formula  symmetry  theory  optical absorption per unit volume of a small spherical particle in water between 400 and 700 nm [μm²/μm³]
tetragonal Ga₅Co₄Mg  P4/mmm  ML-r2SCAN  16.5